palladium (111) contact to 1L platinum ditelluride
functional: ML-r2SCAN+rVV10 with HSE06 band edges
remark: this method failed a lab check
electron barrier: 1.03 eV

monolayer GaTe on ZrTe2
functional: ML-r2SCAN+rVV10 with HSE06 band edges
remark: this method failed a lab check
electron barrier: 1.38 eV

CuZn (110) contact to 1L hafnium disulfide
functional: ML-r2SCAN+rVV10 with HSE06 band edges
remark: this method failed a lab check
electron barrier: 0.28 eV

nickel ditelluride contact to 1L bismuth oxybromide
functional: ML-r2SCAN+rVV10 with HSE06 band edges
remark: this method failed a lab check
electron barrier: -0.15 eV

CuZn (110) contact to 1L palladium disulfide
functional: ML-r2SCAN+rVV10 with HSE06 band edges
remark: this method failed a lab check
electron barrier: 0.60 eV

niobium nitride (100) contact to 1L platinum disulfide
functional: ML-r2SCAN+rVV10 with HSE06 band edges
remark: this method failed a lab check
electron barrier: 0.89 eV

monolayer Bi2Te3 on Au(111)
functional: ML-r2SCAN+rVV10 with HSE06 band edges
remark: this method failed a lab check
electron barrier: -0.60 eV

monolayer TiS3 on RuAl(110)
functional: ML-r2SCAN+rVV10 with HSE06 band edges
remark: this method failed a lab check
electron barrier: 0.04 eV

zinc (10-10) contact to 1L tin monosulfide
functional: ML-r2SCAN+rVV10 with HSE06 band edges
remark: this method failed a lab check
electron barrier: 0.94 eV

antimony (01-12) contact to 1L bismuth selenide
functional: ML-r2SCAN+rVV10 with HSE06 band edges
remark: this method failed a lab check
electron barrier: -0.73 eV

indium (001) contact to 1L tungsten diselenide
functional: ML-r2SCAN+rVV10 with HSE06 band edges
remark: this method failed a lab check
electron barrier: 0.67 eV

arsenic (01-12) contact to 1L platinum disulfide
functional: ML-r2SCAN+rVV10 with HSE06 band edges
remark: this method failed a lab check
electron barrier: 0.59 eV

copper (110) contact to 1L tungsten disulfide
functional: ML-r2SCAN+rVV10 with HSE06 band edges
remark: this method failed a lab check
electron barrier: 0.56 eV

monolayer MoS2 on WSi2(110)
functional: ML-r2SCAN+rVV10 with HSE06 band edges
remark: this method failed a lab check
electron barrier: 0.50 eV

molybdenum (110) contact to 1L WSi<sub>2</sub>N<sub>4</sub>
functional: ML-r2SCAN+rVV10 with HSE06 band edges
remark: this method failed a lab check
electron barrier: 0.34 eV

niobium (110) contact to 1L phosphorene
functional: ML-r2SCAN+rVV10 with HSE06 band edges
remark: this method failed a lab check
electron barrier: 0.60 eV